{"formula": "Na6Be2O5 (sodium beryllium oxide)", "sg": "#136", "xc": "ML-r2SCAN", "electronic dielectric constant": 2.59}
{"formula": "Na2SrMg10P8 (sodium strontium magnesium phosphide)", "sg": "#148", "xc": "ML-HSE06", "electronic dielectric constant": 6.76}
{"formula": "Li2SiAs2", "sg": "#72", "xc": "ML-r2SCAN and r2SCAN+rVV10", "electronic dielectric constant": 8.4}
{"formula": "BiGaO4 (bismuth gallium oxide)", "sg": "#13", "xc": "ML-r2SCAN", "high-frequency dielectric constant ε∞ (r2SCAN)": 6.86}
{"formula": "KLi3SiO4", "sg": "#87", "xc": "ML-r2SCAN", "electronic dielectric constant": 2.57}
{"formula": "Sc2TeO6", "sg": "P321", "xc": "ML-HSE06, on the structure from r2SCANh", "HSE06 electronic dielectric constant": 3.74}
{"formula": "Ba3SrTa2O9", "sg": "P-3m1", "xc": "ML-HSE06", "electronic dielectric constant": 3.85}
{"formula": "Sr3Hf2O7 (strontium hafnium oxide)", "sg": "#139", "xc": "ML-r2SCAN", "high-frequency dielectric constant ε∞ (r2SCAN)": 3.87}
{"formula": "BiNbO4 (bismuth niobium oxide)", "sg": "#15", "xc": "ML-r2SCANh", "electronic dielectric constant": 5.77}
{"formula": "Tm2VGaO8 (thulium vanadium gallium oxide)", "sg": "#31", "xc": "ML-r2SCAN", "electronic dielectric constant": 4.38}
{"formula": "Tl2Re2Mo2PbO15", "sg": "R-3m", "xc": "ML-r2SCAN", "electronic dielectric constant": 4.33}
{"formula": "Pa2Te6Mo6WS12", "sg": "#166", "xc": "ML-r2SCAN", "high-frequency dielectric constant ε∞ (r2SCAN)": 13.6}
{"formula": "Ba3Ti2TlCuS8", "sg": "#11", "xc": "ML-r2SCAN", "electronic dielectric constant": 6.01}
{"formula": "GaRe3Si11P10", "sg": "#123", "xc": "ML-r2SCAN", "high-frequency dielectric constant ε∞ (r2SCAN)": 15.4}
{"formula": "Au2O3 (gold oxide)", "sg": "#43", "xc": "ML-HSE06", "electronic dielectric constant": 6.71}
{"formula": "Cu2TiO5 (copper titanium oxide)", "sg": "#63", "xc": "ML-r2SCAN", "electronic dielectric constant": 11.6}
{"formula": "Rb3KS2 (rubidium potassium sulfide)", "sg": "#115", "xc": "ML-r2SCAN and r2SCAN+rVV10", "electronic dielectric constant": 3.03}
{"formula": "Sc2(HPO3)3", "sg": "#62", "xc": "ML-r2SCAN", "electronic dielectric constant": 2.73}
{"formula": "Sm3AlInRh3O12", "sg": "#148", "xc": "ML-r2SCAN", "high-frequency dielectric constant ε∞ (r2SCAN)": 6.35}
{"formula": "BaSrHf2Cr2O12", "sg": "P21", "xc": "ML-HSE06", "electronic dielectric constant": 3.54}
{"formula": "SrCa3N2I2", "sg": "#156", "xc": "ML-HSE06", "electronic dielectric constant": 4.88}
{"formula": "NbOBr3", "sg": "#113", "xc": "ML-r2SCAN and r2SCAN+rVV10", "electronic dielectric constant": 4.42}
{"formula": "LiCdCl3 (lithium cadmium chloride)", "sg": "#173", "xc": "ML-HSE06", "electronic dielectric constant": 3.02}
{"formula": "SnCu2SiS4", "sg": "#121", "xc": "ML-r2SCAN", "electronic dielectric constant": 8.9}